We used a machine-learned model to estimate what the named method would give for every value below; these are not calculations or measurements. Some random noise has been added.

In the estimated r2SCAN description of interstitial Cr in the interfacial region of Nb3Ge/Si(111) (remark: an idealized interface), the segregation energy (minimum dopant energy over interface sites minus its energy within the semiconductor) is -2.5 eV.
For the C_i defect at the interface of Mo on Ge(001) (remark: an idealized interface), the estimated r2SCAN minimum segregation energy (interface minus semiconductor interior, at the most favourable site) is -1.49 eV.
Estimated best-site segregation energy for the V3B2/Si(111) interface with one Na atom in an interstitial position (remark: an idealized interface) (estimated r2SCAN): -1.8 eV.
For a system consisting of interstitial H at the plane of contact between Mo and Si(111) (remark: an idealized interface), the estimated r2SCAN segregation energy (negative when the best interface site is more stable than a site inside the semiconductor) is -1.56 eV.
In estimated r2SCAN, the bulk-to-interface transfer energy (dopant energy at the best interface site minus that in the semiconductor) associated with S on the Ge sublattice at the junction of ScPd3 and Ge(111) (remark: an idealized interface) is about -1.93 eV.
For the segregation energy for the V3Ge (relaxed from COD 1538974)/Si(001) heterointerface hosting substitutional Sn (remark: an idealized interface), the estimated r2SCAN value is 0.0 eV.
The value we adopt for the estimated r2SCAN segregation energy of a single Al atom replacing Si at the interface of SiGe(001) with an overlayer of Tm (remark: an idealized interface) is about -1.0 eV.
Note on a single B atom replacing Ge at an interface site in the Ni2P/Ge(001) stack (remark: an idealized interface): solute segregation energy (energy with the dopant at its preferred interface site less that with it in the semiconductor) with estimated r2SCAN is -0.7 eV.
As for the Co interstitial sitting between the ScPt film and the Si(111) surface (remark: an idealized interface), the segregation energy (energy change on moving the dopant from inside the semiconductor to its most stable interface site) with estimated r2SCAN comes out at about -1.4 eV.
System: substitutional Bi placed at the RhSi (FeSi type)-on-Si(110) interface (remark: an idealized interface); functional: estimated r2SCAN; interfacial segregation energy (energy at the preferred interface site, taking the semiconductor interior as zero): about -0.9 eV.
[estimated r2SCAN] The dopant segregation energy for interstitial O at the interface between CaSi and Si(110) (remark: an idealized interface) is -1.8 eV.
For reference, the estimated r2SCAN segregation energy (negative when the best interface site is more stable than a site inside the semiconductor) for a substitutional Be atom at the interface of SiGe(001) with an overlayer of ErSi (remark: an idealized interface) is -1.51 eV.
The estimated r2SCAN number for the best-site segregation energy (interface minus semiconductor interior) of the Nb interstitial at the boundary between Si(001) and a film of amorphous Nb2O5 (remark: an idealized interface; a learned potential made the glass) is -0.2 eV.
What does estimated r2SCAN give for the segregation energy (dopant energy at the best interface site minus that inside the semiconductor) of Al at a site normally held by Si at the interface that SiGe(110) forms with Ir (remark: an idealized interface)? -1.1 eV.
The interfacial dopant segregation energy that estimated r2SCAN assigns to the Zn_i defect at the interface of Si(111) with an overlayer of Ir2Si (remark: an idealized interface) is about -3.0 eV.
In the case of an interface between NbPtSi (relaxed from COD 1522281) and Si(001) containing the Zn interstitial (remark: an idealized interface), the interfacial segregation energy from estimated r2SCAN is about -2.0 eV.
The value we adopt for the estimated r2SCAN segregation energy per atom (most stable interface position minus a position inside the semiconductor) of an interface between ReSi (relaxed from COD 4124670) and SiGe(001) containing the Be_Si substitutional defect (remark: an idealized interface) is -1.0 eV.
In estimated r2SCAN, the segregation energy (energy change on moving the dopant from inside the semiconductor to its most stable interface site) associated with a single Sn atom replacing Ge at the boundary between Ge(111) and a film of Ta5Sb4 (remark: an idealized interface) is -0.51 eV.
